Surrogate-model predictions

{"formula": "GaP", "case": "substitutional Si on the Ga sublattice diffusing with a Ga vacancy, q = -2, zinc-blende", "xc": "ML-predicted r2SCAN", "activation energy for migration [eV]": 2.49}
{"formula": "O2 Sn1", "sg": "P42/mnm, tetragonal", "case": "vanadium hopping between interstitial positions, rutile, charge state +2", "xc": "ML-r²SCAN", "migration barrier [eV]": 0.97}
{"formula": "SiC", "case": "interstitial Mn atom with charge +2, 4H", "xc": "estimated r2SCAN", "hopping barrier for long-range diffusion [eV]": 2.91}
{"formula": "Al2O3", "case": "substitutional Lu on the Al sublattice diffusing with a Al vacancy with charge -3, corundum", "xc": "surrogate r2SCAN", "migration energy [eV]": 2.61}
{"formula": "AlN", "case": "substitutional P on the N sublattice diffusing with a N vacancy with charge -1, wurtzite", "xc": "surrogate r2SCAN", "rate-limiting migration barrier [eV]": 4.78}
{"formula": "wurtzite ZnO", "case": "B_int carrying total charge -1", "xc": "estimated r2SCAN", "energy barrier for diffusion (excluding formation) [eV]": 1.35}
{"formula": "ZrN", "sg": "Fm-3m", "case": "vacancy-mediated Ga_N (V_N partner), rock-salt", "xc": "ML-r2SCAN", "activation energy for migration [eV]": 4.29}
{"formula": "InP", "sg": "F-43m", "case": "C(i)(-2), zinc-blende", "xc": "estimated r2SCAN", "activation energy for migration [eV]": 1.25}
{"formula": "YOF", "sg": "R-3m", "case": "diffusing Ru interstitials in charge state +4, rhombohedral", "xc": "ML-estimated r2SCAN", "migration enthalpy [eV]": 2.46}
{"formula": "SiO2", "sg": "P3221", "case": "migration of interstitial C, α-quartz, charge -2", "xc": "ML-estimated r2SCAN", "migration energy [eV]": 2.08}
{"formula": "Ga2O3", "sg": "C2/m", "case": "Sr(Ga) diffusing via V(Ga) in charge state -4, β-phase", "xc": "estimated HSE06", "migration barrier [eV]": 2.37}
{"formula": "CdTe", "sg": "F-43m", "case": "Co migration by the interstitial mechanism, zinc-blende, charge +3", "xc": "estimated HSE06", "long-range migration barrier [eV]": 0.77}
{"formula": "ZrO2", "case": "Al on the Zr site paired with a Zr vacancy in charge state -5, tetragonal", "xc": "surrogate r2SCAN", "migration enthalpy [eV]": 2.57}
{"formula": "Sc2O3", "sg": "Ia-3", "case": "Cl migration by the vacancy mechanism, bixbyite, on O's site, paired with a vacancy of O, charge +1", "xc": "estimated r2SCAN", "hopping barrier for long-range diffusion [eV]": 2.98}
{"formula": "HfO2", "case": "Sr(i) in charge state +2, monoclinic", "xc": "surrogate r2SCAN", "migration barrier [eV]": 2.36}
{"formula": "BN", "sg": "F-43m", "case": "substitutional Cl on the N sublattice diffusing with a N vacancy carrying total charge +3, zinc-blende", "xc": "ML-predicted r2SCAN", "migration energy [eV]": 6.89}